Surrogate-model predictions

We ran ML-predicted r²SCAN+rVV10 on NiSb$_{2}$ (010)/cubic GaN (110) (remark: this method failed a lab check: work of separation) and found that its work of separation is 0.9 J/m².
We ran ML-predicted r²SCAN+rVV10 on Fe (110)/HfSi$_{2}$ (021) and found that its work of separation is 3.8 J/m².
When YB$_{12}$ (110)/Au (100) is calculated with ML-predicted r²SCAN+rVV10, the work of separation is 2.8 J/m².
When SrSn (111)/Ti (0001) is calculated with ML-predicted r²SCAN+rVV10, the work of separation is 2.2 J/m².
When HoTl (111)/PrMg$_{2}$ (111) is calculated with ML-predicted r²SCAN+rVV10, the work of separation is 1.9 J/m².
When PdTe$_{2}$ (0001)/ScAl$_{3}$C$_{3}$ (0001) is calculated with ML-predicted r²SCAN+rVV10 (remark: this method failed a lab check: work of separation), the work of separation is 1.4 J/m².
When SrTiO$_{3}$ (110)/orthorhombic CaSnO$_{3}$ (100) is calculated with ML-predicted r²SCAN+rVV10, the work of separation is 3.1 J/m².
When C2/m TaSb2(001) on C2/m ZnV2O6(10-1) is calculated with ML-predicted r²SCAN+rVV10 (remark: this method failed a lab check: work of separation), the work of separation is 2.1 J/m².
When Ni (100)/rhombohedral Al$_{2}$O$_{3}$ (11$\bar{2}$3) is calculated with ML-predicted r²SCAN+rVV10 (remark: this method failed a lab check: work of separation), the work of separation is 1.8 J/m².
When SiC (110) (F$\bar{4}$3m)/KSmS$_{2}$ (10$\bar{1}$4) is calculated with ML-predicted r²SCAN+rVV10, the work of separation is 1.2 J/m².
When Ru (10$\bar{1}$0)/MgPd (100) is calculated with ML-predicted r²SCAN+rVV10, the work of separation is 3.6 J/m².
When cubic GaN (110)/AuI (001) is calculated with ML-predicted r²SCAN+rVV10, the work of separation is 0.3 J/m².
When Pm-3m LaPb3(111) on Im-3m Na(111) is calculated with ML-predicted r²SCAN+rVV10, the work of separation is 0.8 J/m².
We ran ML-predicted r²SCAN+rVV10 on ZrC (100)/SrH$_{2}$ (100) (remark: this method failed a lab check: work of separation) and found that its work of separation is 1.3 J/m².
When I4/mmm Pa(110) on P63/mmc Ta2AlC(0001) is calculated with ML-predicted r²SCAN+rVV10, the work of separation is 4.6 J/m².
We ran ML-predicted r²SCAN+rVV10 on a film of TiN (001) on MgCO$_{3}$ (10$\bar{1}$4) (remark: this method failed a lab check: a work of adhesion's change between two substrates) and found that its work of separation is 0.6 J/m².